Machine-learning estimates, not calculations

When a defect pair of hafnium-site strontium and nickel in an interstitial position in monoclinic HfO2 is calculated with ML-predicted HSE06, the binding energy E_b (energy cost of separating the pair) for Fermi level at the host's own trapped hole's level is -0.7 eV.

We ran ML-estimated HSE06 on a defect pair of silicon-site aluminum and cobalt in an interstitial position in 4H-SiC and found that its binding energy E_b (energy cost of separating the pair) for neutral defects is 3.14 eV.

When W_i diffusion in θ-Al2O3 (q=+6) is calculated with ML-predicted r2SCAN, the migration barrier is 2.58 eV.